Approximate values from a learned model for materials that may not exist.

With ML-r2SCAN+rVV10 with HSE06 band edges, we obtain for Fm-3m Ac(100) on F-43m BN(110) (remark: this method failed a lab check) an electron barrier of 2.35 eV.
With ML-r2SCAN+rVV10 with HSE06 band edges, we obtain for orthorhombic nickel germanide (101) on top of hexagonal silicon nitride (0001), fit 2 (remark: this method failed a lab check) an electron barrier of 4.41 eV.
With ML-r2SCAN+rVV10 with HSE06 band edges, we obtain for cubic scandium trialuminide (110) on top of orthorhombic calcium zirconate (001) (remark: this method failed a lab check) an electron barrier of 1.20 eV.
With ML-r2SCAN+rVV10 with HSE06 band edges, we obtain for tetragonal niobium phosphide (101) on top of cubic barium stannate (110), fit 2 (remark: this method failed a lab check) an electron barrier of -0.60 eV.
Calculations on monoclinic Cu6Sn5(100) on top of monoclinic zirconium triselenide (001) with ML-r2SCAN+rVV10 with HSE06 band edges (remark: this method failed a lab check) yield an electron barrier of 0.24 eV.
Calculations on cubic Cu3Au(110) on top of cubic beryllium telluride (110) with ML-r2SCAN+rVV10 with HSE06 band edges (remark: this method failed a lab check) yield an electron barrier of 1.50 eV.
Calculations on cubic platinum(110) on top of orthorhombic MgTe2O5(010) with ML-r2SCAN+rVV10 with HSE06 band edges (remark: this method failed a lab check) yield an electron barrier of 2.08 eV.
Calculations on cubic ruthenium aluminide (110) on top of tetragonal copper indium telluride (110) with ML-r2SCAN+rVV10 with HSE06 band edges (remark: this method failed a lab check) yield an electron barrier of 0.17 eV.